| crystal | space group | case | method | specific surface energy [J m⁻²] |
|---|---|---|---|---|
| Li₂CuSiS₄ | I4̄2m | (112) surface | ML-r²SCAN | 0.4 |
| Co3Cu3Pb2O8 | P21212 | (001) surface | ML-r²SCAN | 0.5 |
| V₁₂ReOs₃ | Cmmm | (001) surface | ML-r²SCAN | 3.3 |
| NaAcBe2H8 | P-3 | (01-12) surface | ML-r²SCAN | 0.3 |
| Sc₂OS₂ | P2₁/c | (011) surface | ML-r²SCAN | 0.8 |
| Mo2SbO2 | Cmcm | (112) surface | ML-r²SCAN | 0.9 |
| Al₂TeSCl₂ | Cm | (133̄) surface | ML-r2SCAN+rVV10 | 0.3 |
| TaMo₇Sb₄Ti₁₂ | I4/mmm | (101) surface | ML-r²SCAN | 2.0 |
| Li₂Mg₃CuB₄ | P3̄m1 | (0001) surface | ML-r²SCAN | 0.5 |
| Co₅Au | P6̄2m | (101̄0) surface | ML-r²SCAN | 1.8 |
| Na₃Sr₅GaGe₂As₈ | P6₃mc | (101̄0) surface | ML-r2SCAN+rVV10 | 0.7 |
| Sr₈In | I4/mmm | (110) surface | ML-r²SCAN | 0.4 |
| Sr4GeS2 | I-42d | (102) surface | ML-r2SCAN+rVV10 | 0.7 |
| NaLiPd₂F₆ | R3 | (112̄0) surface | ML-r2SCAN+D4 | 0.6 |
| La₂TlAl₂ | I4/mmm | (102) surface | ML-r²SCAN | 0.9 |
| Hg₃Y₅O₁₆ | P4̄2₁m | (103) surface | ML-r²SCAN | 0.8 |
| Mn₈Zn₂CdRu₃ | P3m1 | (011̄3) surface | ML-r²SCAN | 1.7 |
| Hf₅ScFe₈Sb | P4/mmm | (110) surface | ML-r²SCAN | 2.0 |
| ZnSnAsP | I2₁2₁2₁ | (102) surface | ML-r2SCAN+rVV10 | 0.9 |
| YHgTc₂O₈ | P3̄m1 | (112̄0) surface | ML-r2SCAN+rVV10 | 0.3 |
| BaAu₂ | Fd3̄m | (310) surface | ML-r²SCAN | 0.6 |
| LiLaPH | P4/nmm | (001) surface | ML-r2SCAN+D4 | 0.7 |
| Zr₅Np₃Ag₃CS₁₃ | Imma | (101) surface | ML-r²SCAN | 0.6 |
| Ta₄SeTe | P4/mmm | (100) surface | ML-r2SCAN+D4 | 0.8 |